A fitted model's guesses for known or invented materials (not first-principles results):

Q: What does ML-r²SCAN give for BiSbSe4 in P1?
A: The electronic part of the relative permittivity at the r²SCAN level is 12.6.

Task: estimate the ML-r²SCAN+rVV10 result for Sr2MnAs2 in Ibam (remark: without LO-TO splitting).
Answer: maximum zone-center phonon frequency (no LO-TO splitting) 232 1/cm

Task: estimate the ML-r²SCAN+rVV10 result for Rb2Li6Ca3B24F8 in P4/mmm.
Answer: predicted bandgap energy 0.00 eV

Q: What does ML-r²SCAN+rVV10 with HSE06 band edges give for platinum(111)/palladium disulfide monolayer (remark: this method failed a lab check)?
A: The n-type Schottky barrier is 0.79 eV.

Task: estimate the ML-r²SCAN with HSE06 band edges result for diamond(110) contacted by NbPt2 (remark: this method failed a lab check).
Answer: n-type Schottky barrier 4.29 eV

Task: estimate the ML-r²SCAN+rVV10 result for Pm-3m TiRu(111) on Fm-3m LiF(100) (remark: this method failed a lab check).
Answer: work of separation per unit area 0.71 J m⁻²

Task: estimate the ML-HSEsol result for Ag8AlRh7S16 in C2/m.
Answer: electronic dielectric constant 9.9

Task: estimate the ML-r²SCAN+U result for Mg2Zn3Zr5O15 in Cc.
Answer: εs 18.3

Task: estimate the ML-r²SCAN+rVV10 result for tetragonal Ta2Se(001)/cubic indium phosphide (100) (remark: this method failed a lab check).
Answer: work of separation per unit area 0.46 J m⁻²

Task: estimate the ML-r²SCAN+rVV10 result for Na3TlF6 in R3.
Answer: formation energy from the elements -2.66 eV per atom

Q: What does ML-RPBE give for the (0001) facet of PdAuS2 in R-3m?
A: The NH2 adsorption energy (RPBE) is 0.43 eV.

Task: estimate the ML-r²SCAN+rVV10 result for hexagonal hafnium diboride (0001)/wurtz-stannite Cu2HgSiS4(110) (remark: this method failed a lab check).
Answer: work of separation per unit area 2.93 J m⁻²

Task: estimate the ML-r²SCAN result for CeBiB4 in Cmmm.
Answer: modulus of elasticity in shear 78 GPa

Q: What does ML-HSE06 + SOC give for the In0.5625Ga0.4375As–In0.625Ga0.375P heterointerface, (110) orientation, at the in-plane lattice constant of InAs0.3125P0.6875 (remark: this method failed a lab check)?
A: The conduction band discontinuity ΔEc (positive if higher in the second layer) is 0.26 eV.

Q: What does ML-r²SCAN give for amorphous Si96La4 oxynitride with 17% N (remark: a learned potential made the glass)?
A: The predicted Eg including tail states is 3.66 eV.

Task: estimate the ML model of a learned potential result for glassy (SiO2)0.889(Al2O3)0.061(Y2O3)0.05.
Answer: mass per unit volume 2.46 g/cc

Task: estimate the ML-r²SCAN+rVV10 with HSE06 band edges result for the hexagonal Ta3AlC2(0001)/hexagonal indium nitride (10-10) contact, coincidence cell 2 (remark: this method failed a lab check).
Answer: n-type Schottky barrier -0.73 eV

Q: What does ML-r²SCAN+rVV10 give for Li(110) on ZrO2(210) (polar orthorhombic hafnia structure) (remark: this method failed a lab check)?
A: The interface separation energy is 1.46 J m⁻².

Q: What does ML-r²SCAN give for the (10-11) facet of CuCo3Te6 in P-31m?
A: The work function Φ is 4.86 eV.

Q: What does ML-r²SCAN+rVV10 give for vanadium(110) on top of yttrium fluoride (111) (β-YF3 structure) (remark: this method failed a lab check)?
A: The interface separation energy is 1.09 J m⁻².

Q: What does ML-r²SCAN give for Ca4HfO6 in R-3c?
A: The formation energy from the elements is -3.31 eV per atom.

Task: estimate the ML-r²SCAN result for Sr4Pt3Ag in Pmm2.
Answer: modulus of elasticity in shear 23.5 GPa

Q: What does ML-r²SCAN give for cadmium selenide (10-10) contacted by CaBi2?
A: The interface energy is -1.07 J m⁻².

Q: What does ML-r²SCAN+rVV10 give for the (0001) surface of Cd3Bi2Te6 in R-3m (from the bulk band edges)?
A: The valence band maximum below the vacuum level is 5.21 eV.

Task: estimate the ML-r²SCAN+U+rVV10 and HSE06 result for Lu2MnO4 in Pbca.
Answer: εs 14.4

Task: estimate the ML-r²SCAN result for ScZn2Si2 in P-3m1.
Answer: formation energy from the elements -0.27 eV per atom

Task: estimate the ML-r²SCAN result for the (01-12) facet of LiLaS2 in R-3m.
Answer: E_surf 0.42 J m⁻²

Task: estimate the ML-r²SCAN+rVV10 result for magnesium(0001) on top of dimolybdenum carbide (110) (ζ-Fe2N structure) (remark: this method failed a lab check).
Answer: interface separation energy 2.74 J m⁻²

Q: What does ML-r²SCAN give for AgMnPtZn in F-43m?
A: The bare plasma frequency ωpl is 6.51 eV.

Task: estimate the ML-r²SCAN result for glassy Hf0.37Si0.37Zr0.26O0.8N0.8 (remark: a learned potential made the glass).
Answer: εs 18.3

Q: What does ML-r²SCAN give for the (20-1) facet of Ba4Zn5Ga16Sn2 in C2/c?
A: The work function Φ is 3.60 eV.

Q: What does ML-r²SCAN give for a-Al2O3 covered by largely disordered IrLu (remark: a learned potential made the glass)?
A: The work of adhesion Wad for rigid separation is 4.15 J m⁻².